# Machine-learning estimates for possibly hypothetical materials (not calculations)

[ML-r2SCAN] CS5SrZr3 (space group No. 139): G-modulus = 40.1 GPa
[ML-r2SCAN] Pd (space group Fm-3m), dilute P solute: enthalpy of dissolution of the solute from its elemental form = -0.94 eV
[ML-r2SCAN] MgTa2O6 (space group Pnma), (010) surface: γ_surf = 1.13 J m⁻²
[ML-r2SCAN+rVV10] a-As11S35Se54 (remark: a learned potential made the glass): E = 11.1 GPa
[ML-HSE06] In2O5Sr2 (space group No. 46), tin at the indium position (remark: further charges may be stable): (0/+) charge transition level above the VBM = 2.34 eV
[ML-r2SCAN with HSE06 band edges] YB12 on a CdZnTe2(001) substrate (remark: this method failed a lab check): Schottky barrier Φn = 0.60 eV
[ML-r2SCAN] Ir2RhTa3 (103) surface (space group No. 123): electron work function = 4.61 eV
[ML-r2SCAN with HSE06's shift] a-Ge17Se73Si10 (remark: a learned potential made the glass; this method failed a lab check): estimated Tauc gap = 1.76 eV
[ML-r2SCAN] SnSi/ZrO2 interface (remark: a learned potential made the glass): rigid work of separation = 1.14 J m⁻²
[ML-r2SCAN] BCdKTe3 (space group No. 15): isotopically pure average lattice thermal conductivity at 300 K (r2SCAN, BTE) = 0.41 W/m-K
[ML-r2SCAN+rVV10] As3CaFe4 (space group No. 62), neutral missing iron atom, in the iron-rich limit: defect formation energy = 0.15 eV
[ML-r2SCAN+rVV10] Zn3Pd (space group Pm-3m), (210) surface: γ_surf = 1.44 J m⁻²